| Formula | Symmetry | System | Functional | Remark | Result |
|---|---|---|---|---|---|
| Ga4SiSe4 | Pa-3 | - | ML-r²SCAN, averaged at 300 K, over all directions | - | average effective mass of holes 0.94 mₑ |
| amorphous Ge49Te29S22 | - | - | ML-r²SCAN with HSE06's shift | a learned potential made the glass; this method failed a lab check | estimated optical gap E_opt from Tauc extrapolation 0.50 eV |
| GaSe(0001) [P63/mmc] grown on NaTmS2(0001) | - | - | ML-r²SCAN+rVV10 with HSE06 band edges | 4f levels left out | valence-band edge of GaSe above that of NaTmS2 -1.24 eV |
| La2Ir4AuGe3 | P-4m2, #115 | - | ML-DFT (r2SCAN) | - | plasma frequency ωp 3.33 eV |
| La3CoGe3 | C2/m, #12 | neutral germanium-site vacancy (VGe), under germanium-rich conditions | ML-DFT (r2SCAN) | - | E_form 2.14 eV |
| HoAs(100)/CoO(100) stack | - | - | ML-r²SCAN+rVV10 | this method failed a lab check | work per unit area to separate the interface into two free surfaces 1.24 J m-2 |
| TeO2(001) | P42/mbc, #135 | from the bulk band edges | ML-r²SCAN+rVV10 | - | ionization potential 6.30 eV |
| Na2Li2Ca3Cr3In3Te14 | P21/m, #11 | - | ML-DFT (r2SCAN) | - | estimated band-gap energy 0.05 eV |
| Cs4Hf2IBrCl5F5 | I4mm, #107 | - | ML-r²SCAN+rVV10 | - | hole effective mass mh* 2.71 mₑ |
| CaTi(VO4)2 | C2/m | (20-1) surface, from the bulk band edges | ML-hybrid DFT (HSE06) | - | ionization potential 9.10 eV |
| β-Al0.5In0.25Ga1.25O3/β-In0.5Al1.5O3 interface, pseudomorphic on β-Al0.75Ga1.25O3(010) | - | - | an ML model of a dielectric-dependent hybrid+SOC | this method failed a lab check | valence-band edge of β-Al0.5In0.25Ga1.25O3 above that of β-Al1.5In0.5O3 0.35 eV |
| YbRh5Sb2 | Immm, #71 | neutral ytterbium-site vacancy (VYb), under ytterbium-rich conditions | ML-DFT (r2SCAN) | - | E_form 3.92 eV |
| In0.375Ga0.625P/Ge on GaAs(110) | - | - | ML-HSE06+SOC | this method failed a lab check | conduction-band edge of Ge above that of In0.375Ga0.625P -0.24 eV |
| In4SiS8 | Cm, #8 | - | ML-hybrid DFT (HSE06) | - | estimated band-gap energy 1.97 eV |
| Ti4Ir5Sn | P4/mmm, #123 | - | ML-DFT (r2SCAN) | - | plasma frequency ωp 4.30 eV |
| Li4Mo5O17 | P-1 | - | ML-r²SCAN+U+rVV10 | - | G-modulus 25.9 GPa |